formula & space group & method & largest principal value of ωp [eV] \\
\hline
Ba4Sn3Rh & Pmm2 & ML-r²SCAN & 2.78 \\